# Properties predicted by machine learning for possibly hypothetical materials (not calculations)

We ran an ML model of a dielectric-dependent hybrid with spin–orbit coupling on the LaGaO3–NaSbO3 heterointerface grown on LaSc0.75In0.25O3(001) (remark: this method failed a lab check) and found that its valence-band edge of LaGaO3 above that of NaSbO3 is 0.46 eV.
We ran an ML model of a dielectric-dependent hybrid with spin–orbit coupling on YGa0.75Sc0.25O3/LaAl0.75Ga0.25O3 on YGa0.75Sc0.25O3(001) (remark: this method failed a lab check) and found that its valence-band edge of YGa0.75Sc0.25O3 above that of LaAl0.75Ga0.25O3 is -0.16 eV.
We ran an ML model of a dielectric-dependent hybrid with spin–orbit coupling on SrTiO3/BaHf0.25Ti0.75O3 on Ba0.5Pb0.5TiO3(001) (remark: this method failed a lab check) and found that its valence-band edge of SrTiO3 above that of BaHf0.25Ti0.75O3 is 0.29 eV.
When the KNbO3–Ba0.5Pb0.5Sn0.25Ti0.75O3 heterointerface grown on Ba0.5Sr0.5TiO3(001) is calculated with an ML model of a dielectric-dependent hybrid with spin–orbit coupling (remark: this method failed a lab check), the valence-band edge of KNbO3 above that of Ba0.5Pb0.5Sn0.25Ti0.75O3 is -0.59 eV.
We ran an ML model of a dielectric-dependent hybrid with spin–orbit coupling on the β-In0.5Ga1.5O3–β-AlIn0.5Ga0.5O3 heterointerface grown on β-Ga2O3(010) (remark: this method failed a lab check) and found that its valence-band edge of β-In0.5Ga1.5O3 above that of β-AlIn0.5Ga0.5O3 is 0.09 eV.
We ran an ML model of a dielectric-dependent hybrid with spin–orbit coupling on the Ba0.5Pb0.5SnO3–KNbO3 heterointerface grown on KTaO3(001) (remark: this method failed a lab check) and found that its valence-band edge of Ba0.5Pb0.5SnO3 above that of KNbO3 is 0.14 eV.
We ran an ML model of a dielectric-dependent hybrid with spin–orbit coupling on the β-AlIn0.25Ga0.75O3–β-Al0.25In0.5Ga1.25O3 heterointerface grown on β-In0.5Ga1.5O3(001) (remark: this method failed a lab check) and found that its valence-band edge of β-AlIn0.25Ga0.75O3 above that of β-Al0.25In0.5Ga1.25O3 is -0.21 eV.
We ran an ML model of a dielectric-dependent hybrid with spin–orbit coupling on the AgNbO3–CaZrO3 heterointerface grown on Ba0.5Pb0.5TiO3(001) (remark: this method failed a lab check) and found that its valence-band edge of AgNbO3 above that of CaZrO3 is 1.22 eV.
We ran an ML model of a dielectric-dependent hybrid with spin–orbit coupling on the La0.5Bi0.5Ga0.75Sc0.25O3–CaSnO3 heterointerface grown on PbSn0.75Ti0.25O3(001) (remark: this method failed a lab check) and found that its valence-band edge of La0.5Bi0.5Ga0.75Sc0.25O3 above that of CaSnO3 is 1.30 eV.
We ran an ML model of a dielectric-dependent hybrid with spin–orbit coupling on NaTa0.25Nb0.75O3/LaAl0.75Lu0.25O3 on SrTiO3(001) (remark: this method failed a lab check) and found that its valence-band edge of NaTa0.25Nb0.75O3 above that of LaAl0.75Lu0.25O3 is -0.29 eV.
We ran an ML model of a dielectric-dependent hybrid with spin–orbit coupling on the KTaO3–SrZrO3 heterointerface grown on YLuO3(001) (remark: this method failed a lab check) and found that its valence-band edge of KTaO3 above that of SrZrO3 is 0.40 eV.
We ran an ML model of a dielectric-dependent hybrid with spin–orbit coupling on the LaAl0.75Sc0.25O3–CaZrO3 heterointerface grown on PbSnO3(001) (remark: this method failed a lab check) and found that its valence-band edge of LaAl0.75Sc0.25O3 above that of CaZrO3 is 0.49 eV.
We ran an ML model of a dielectric-dependent hybrid with spin–orbit coupling on the KTaO3–Ba0.5Sr0.5Sn0.75Ge0.25O3 heterointerface grown on YInO3(001) (remark: this method failed a lab check) and found that its valence-band edge of KTaO3 above that of Ba0.5Sr0.5Sn0.75Ge0.25O3 is 0.13 eV.
When the β-Al0.75Ga1.25O3–β-Al0.75In0.25GaO3 heterointerface grown on β-Al1.5In0.5O3(−201) is calculated with an ML model of a dielectric-dependent hybrid with spin–orbit coupling (remark: this method failed a lab check), the valence-band edge of β-Al0.75Ga1.25O3 above that of β-Al0.75In0.25GaO3 is -0.15 eV.
We ran an ML model of a dielectric-dependent hybrid with spin–orbit coupling on the β-Al1.5In0.5O3–β-Al0.75Ga1.25O3 heterointerface grown on β-Al0.5In0.5GaO3(010) (remark: this method failed a lab check) and found that its valence-band edge of β-Al1.5In0.5O3 above that of β-Al0.75Ga1.25O3 is -0.30 eV.
When the β-Al1.25Ga0.75O3–β-Al1.5Ga0.5O3 heterointerface grown on β-Ga2O3(010) is calculated with an ML model of a dielectric-dependent hybrid with spin–orbit coupling (remark: this method failed a lab check), the valence-band edge of β-Al1.25Ga0.75O3 above that of β-Al1.5Ga0.5O3 is 0.07 eV.